Surrogate-model predictions

According to ML-estimated r2SCAN+rVV10, the ZrSi(001) (Cmcm)/Mo2B(101) (I4/mcm) interface has a work of separation of 4.5 J/m².